* ScNi₂Ga on a Si(100) substrate: ML-r2SCAN with HSE06 band edges (remark: this method failed a lab check) n-type Schottky barrier 0.2 eV
* HfRh3 on ZnO(000-1): ML-r2SCAN with HSE06 band edges (remark: this method failed a lab check) n-type Schottky barrier 0.0 eV
* ScPd₃ on a Cd₂SeTe(001) substrate: ML-r2SCAN with HSE06 band edges (remark: this method failed a lab check) n-type Schottky barrier -0.1 eV
* Sc₅Si₃ on a Si(110) substrate: ML-r2SCAN with HSE06 band edges (remark: this method failed a lab check) n-type Schottky barrier 0.3 eV
* Sc₂Pt on a 4H-SiC(0001) substrate: ML-r2SCAN with HSE06 band edges (remark: this method failed a lab check) n-type Schottky barrier 1.1 eV
* ZrGe on a GaAs(100) substrate: ML-r2SCAN with HSE06 band edges (remark: this method failed a lab check) n-type Schottky barrier 0.6 eV
* NiSi on a Ge(111) substrate: ML-r2SCAN with HSE06 band edges (remark: this method failed a lab check) n-type Schottky barrier 0.6 eV
* BeCu on a β-Ga₂O₃(100) substrate: ML-r2SCAN with HSE06 band edges (remark: this method failed a lab check) n-type Schottky barrier 0.0 eV
* Rh on O-terminated diamond(001): ML-r2SCAN with HSE06 band edges (remark: this method failed a lab check) n-type Schottky barrier 2.9 eV
* CuTe on a Ge(100) substrate: ML-r2SCAN with HSE06 band edges (remark: this method failed a lab check) n-type Schottky barrier 0.5 eV
* YIr₂ on a ZnS(110) substrate: ML-r2SCAN with HSE06 band edges (remark: this method failed a lab check) n-type Schottky barrier 1.1 eV
* TiNi₂Ga on a H-terminated diamond(111) substrate: ML-r2SCAN with HSE06 band edges (remark: this method failed a lab check) n-type Schottky barrier 4.8 eV
* VNi₂ on an InGaP₂(110) substrate: ML-r2SCAN with HSE06 band edges (remark: this method failed a lab check) n-type Schottky barrier 0.8 eV
* AuZn on a H-terminated diamond(100) substrate: ML-r2SCAN with HSE06 band edges (remark: this method failed a lab check) n-type Schottky barrier 4.9 eV
* HfGe₂ on a SiGe(100) substrate: ML-r2SCAN with HSE06 band edges (remark: this method failed a lab check) n-type Schottky barrier 0.6 eV
* ZrGa₂ on an InAlAs₂(110) substrate: ML-r2SCAN with HSE06 band edges (remark: this method failed a lab check) n-type Schottky barrier 0.4 eV
* ErGa2 on GaN(0001): ML-r2SCAN with HSE06 band edges (remark: this method failed a lab check; 4f levels left out) n-type Schottky barrier 0.8 eV
* NbRh on ZnO(10-10): ML-r2SCAN with HSE06 band edges (remark: this method failed a lab check) n-type Schottky barrier -0.2 eV
* Mo₂B on a 3C-SiC(110) substrate: ML-r2SCAN with HSE06 band edges (remark: this method failed a lab check) n-type Schottky barrier 0.5 eV
* HfN on diamond(001): ML-r2SCAN with HSE06 band edges (remark: this method failed a lab check) n-type Schottky barrier 4.6 eV
* ZrCr₂ on an α-Ga₂O₃(112̄0) substrate: ML-r2SCAN with HSE06 band edges (remark: this method failed a lab check) n-type Schottky barrier 0.4 eV
* Ca₃Au on a SiGe(110) substrate: ML-r2SCAN with HSE06 band edges (remark: this method failed a lab check) n-type Schottky barrier 0.7 eV
* Nb₆C₅ on an InAlP₂(001) substrate: ML-r2SCAN with HSE06 band edges (remark: this method failed a lab check) n-type Schottky barrier 1.0 eV
* TaB on a GaP(100) substrate: ML-r2SCAN with HSE06 band edges (remark: this method failed a lab check) n-type Schottky barrier 1.1 eV